# Surrogate-model predictions for materials that may not exist

ML-HSE06 gives the monoclinic BaIn$_2$F$_8$ (201) surface (space group C2/m) (from the bulk band edges) an E$_{vac}$ − E$_{VBM}$ of 10.45 eV.
ML-HSE06 gives a (10$\bar{1}$3)-oriented surface of hexagonal LaSeF (lanthanum fluoride selenide) (space group P6$_3$/mmc) (from the bulk band edges) an E$_{vac}$ − E$_{VBM}$ of 5.63 eV.
ML-r2SCAN gives the monoclinic Zn$_3$W$_2$O$_9$ (001) surface (space group P2$_1$/m) (from the bulk band edges) an E$_{vac}$ − E$_{VBM}$ of 7.57 eV.
ML-HSE06 gives the tetragonal ordered Mg$_{0.75}$Zn$_{0.25}$In$_2$S$_4$ (113) surface (space group P$\bar{4}$m2) (from the bulk band edges) an E$_{vac}$ − E$_{VBM}$ of 7.11 eV.
ML-r²SCAN+rVV10 gives the triclinic NbCu$_2$C$_4$N$_3$O$_4$ (001) surface (space group P$\bar{1}$) (from the bulk band edges) an E$_{vac}$ − E$_{VBM}$ of 5.83 eV.
ML-r2SCAN gives a (10$\bar{1}$0)-oriented surface of hexagonal WN$_2$ (tungsten dinitride) (space group P6$_3$/mmc) (from the bulk band edges) an E$_{vac}$ − E$_{VBM}$ of 4.75 eV.
ML-HSE06 predicts that a (10$\bar{1}$0)-oriented surface of trigonal PbSO$_4$ (lead sulfate) (space group P3) (from the bulk band edges) has an E$_{vac}$ − E$_{VBM}$ of 8.16 eV.
ML-r2SCAN gives the monoclinic Sr$_2$(O$_2$)F$_2$ (110) surface (space group C2/m) (from the bulk band edges) an E$_{vac}$ − E$_{VBM}$ of 4.86 eV.
ML-r²SCAN+rVV10 gives the (001) surface of Ba3SiAt2 (space group Fddd) (from the bulk band edges) an E$_{vac}$ − E$_{VBM}$ of 2.49 eV.
ML-r2SCAN gives the (110) surface of KHoW2Se8 (space group C2/c) (from the bulk band edges) (remark: 4f levels left out) an E$_{vac}$ − E$_{VBM}$ of 5.48 eV.
ML-r²SCAN+rVV10 predicts that the monoclinic ordered LiSn$_{0.5}$Si$_{0.5}$S$_2$ (001) surface (space group Cm) (from the bulk band edges) has an E$_{vac}$ − E$_{VBM}$ of 5.27 eV.
ML-HSE06 gives the tetragonal ordered K$_{0.5}$Na$_{0.5}$MgP (100) surface (space group P4mm) (from the bulk band edges) an E$_{vac}$ − E$_{VBM}$ of 3.85 eV.
ML-r2SCAN gives the monoclinic SrYBO$_4$ (10$\bar{1}$) surface (space group P2$_1$/m) (from the bulk band edges) an E$_{vac}$ − E$_{VBM}$ of 5.05 eV.
ML-HSE06 predicts that the orthorhombic InSb(P$_2$O$_7$)$_2$ (120) surface (space group Pna2$_1$) (from the bulk band edges) has an E$_{vac}$ − E$_{VBM}$ of 9.94 eV.
ML-r²SCAN+U predicts that the monoclinic ZrV$_3$BrClO$_7$ (10$\bar{1}$) surface (space group P2$_1$) (from the bulk band edges) has an E$_{vac}$ − E$_{VBM}$ of 6.22 eV.
ML-r²SCAN+U gives the (112) surface of CrTi2O7 (space group P4/mmm) (from the bulk band edges) an E$_{vac}$ − E$_{VBM}$ of 7.71 eV.
ML-r²SCAN+U gives the (01-12) surface of NiSiS3 (space group R-3) (from the bulk band edges) an E$_{vac}$ − E$_{VBM}$ of 6.40 eV.
ML-r2SCAN predicts that the rhombohedral Ba$_9$Mn$_6$Ni$_8$I$_3$O$_{34}$ (11$\bar{2}$0) surface (space group R$\bar{3}$) (from the bulk band edges) has an E$_{vac}$ − E$_{VBM}$ of 3.73 eV.
ML-HSE06 predicts that the tetragonal Ca$_3$In$_2$O$_6$ (001) surface (space group I4/mmm) (from the bulk band edges) has an E$_{vac}$ − E$_{VBM}$ of 5.58 eV.
ML-HSE06 gives the orthorhombic ZnGeAsP (010) surface (space group Fmmm) (from the bulk band edges) an E$_{vac}$ − E$_{VBM}$ of 5.27 eV.
ML-HSE06 gives the rhombohedral KU(PO$_4$)$_2$ (0001) surface (space group R$\bar{3}$) (from the bulk band edges) an E$_{vac}$ − E$_{VBM}$ of 6.55 eV.
ML-HSE06 predicts that the (0001) surface of AgBiS2 (space group R-3m) (from the bulk band edges) has an E$_{vac}$ − E$_{VBM}$ of 4.90 eV.
ML-r2SCAN predicts that the monoclinic BeCu$_2$Si$_2$Te$_2$Se$_3$ (100) surface (space group C2) (from the bulk band edges) has an E$_{vac}$ − E$_{VBM}$ of 4.75 eV.
ML-HSE06 gives the monoclinic HfGe$_2$O$_6$ (111) surface (space group C2/c) (from the bulk band edges) an E$_{vac}$ − E$_{VBM}$ of 9.07 eV.